Approximate values from a learned model for real and hypothetical materials (not first-principles results)

ML-r2SCAN+rVV10 run on a-Ge29Sb7Se64 (at.%) (remark: a learned potential made the glass) finished: mass density ρm = 4.37 g cm⁻³
ML-r2SCAN+rVV10 run on a-Ge10Sb7Te59Se24 (at.%) (remark: a learned potential made the glass) finished: mass density ρm = 5.32 g cm⁻³
ML-r2SCAN meta-GGA run on Fe68Hf26Zr6 metallic glass (at.%) (remark: a learned potential made the glass) finished: mass density ρm = 10.08 g cm⁻³
ML-r2SCAN+rVV10 run on a-Si0.61Al0.27Na0.12O0.74N0.63 (remark: a learned potential made the glass) finished: mass density ρm = 2.80 g cm⁻³
ML-r2SCAN+rVV10 run on a-Ge16P4Se80 (at.%) (remark: a learned potential made the glass) finished: mass density ρm = 4.12 g cm⁻³
ML-r2SCAN+rVV10 run on amorphous Cu49Sc30Al21 oxynitride with 28% N (remark: a learned potential made the glass) finished: mass density ρm = 4.40 g cm⁻³
ML-r2SCAN+rVV10 run on a-SiO2–In2O3 (91.3 mol% SiO2, 8.7 mol% In2O3) (remark: a learned potential made the glass) finished: mass density ρm = 2.84 g cm⁻³
ML-r2SCAN meta-GGA run on a-Ta2B3P7N88 (at.%) (remark: a learned potential made the glass) finished: mass density ρm = 3.30 g cm⁻³
ML-r2SCAN+rVV10 run on a-TiO2–K2O–Al2O3 (75 mol% TiO2, 17.5 mol% K2O, 7.5 mol% Al2O3) (remark: a learned potential made the glass) finished: mass density ρm = 3.34 g cm⁻³
ML-r2SCAN+rVV10 run on a-Al0.68Mg0.32O0.6N0.49 (remark: a learned potential made the glass) finished: mass density ρm = 2.96 g cm⁻³
ML-r2SCAN+rVV10 run on amorphous Co45Zr34Si21 oxide (remark: a learned potential made the glass) finished: mass density ρm = 4.70 g cm⁻³
ML-r2SCAN+rVV10 run on a-SiO2–B2O3–TiO2 (66.2 mol% SiO2, 27.4 mol% B2O3, 6.4 mol% TiO2) (remark: a learned potential made the glass) finished: mass density ρm = 2.12 g cm⁻³